Estimates, from a fitted model

Columns: ML-estimated bulk modulus [GPa]; ML-estimated melting point [kelvins]; ML-estimated formation enthalpy [eV per atom]; ML-estimated Youngs modulus [gigapascals]; ML-estimated highest zone-centre phonon frequency [cm⁻¹]
Y4Ge3: 76 1892 -0.97 108 233
La6 O12 Te1: 134 2368 -3.36 155 663
As12 Nb4 Pr1: 121 1628 -0.61 183 304
La1 Si1 Zn1: 78 1683 -0.69 135 331
H1 Nb1: 175 1546 -0.23 182 1268
Al1 N4 Si1 Ti6: 207 2358 -1.49 312 605
Nd1 O2: 156 2361 -3.24 165 704
Ce4 Li2 O9 Re1: 119 1994 -3.16 145 705
Ag1 Ho1 Se2: 56 1427 -1.36 62 188
Fe1 La2 O6 Rh1: 162 1981 -2.66 157 654
Gd1 Li2: 21.5 740 0.00 23.2 293
tetragonal N1 Ni2 (space group I4/mcm, no. 140): 205 1262 0.06 177 605
Hf4 Nb6 O26 Sr3: 121 2033 -3.30 160 894
BaKF3: 40.1 1324 -3.67 49.2 303
Sb₀.₀₂MoP₃.₉₈: 146 1462 -0.38 237 518
P2 Ru2 Ta1: 241 1928 -0.71 265 490
YCo4P12: 152 1572 -0.57 266 484
As1 Pb1: 59 823 -0.11 72 86.9
H6 Ir1 Lu1: 77 1014 -0.39 101 2177
Yb11 Zn10: 42.1 916 -0.36 61 131
NbTe (space group Cmcm): 81 1836 -0.42 118 239
Au2 Ca5 O8: 115 1891 -2.33 138 625
O3 Rb2 Ru1: 45.2 1162 -1.48 48.9 703
Ba₀.₉₂Ni₄Sb₁₀.₄Sn₁.₆: 77 1087 -0.31 108 220
Bi0.05B0.95: 178 2052 -0.04 346 1217
Zn₀.₄₈Mg₁.₄₄Ti₁.₀₄O₄: 161 1836 -3.04 219 751
Eu1 S2: 68 1607 -1.84 82 336
Al₂Si₀.₉₃₅S₄.₈F₁.₂H₀.₄₀₈: 39.2 1016 -1.51 61 1171
Ir12 N5: 349 1922 0.24 329 568
As12 Ca1 Fe4: 120 1297 -0.33 182 325
Ho₂.₁₅RhMg₂.₈₅: 58 1120 -0.38 68 269
Te0.2S0.8: 13.3 495 -0.01 23.7 427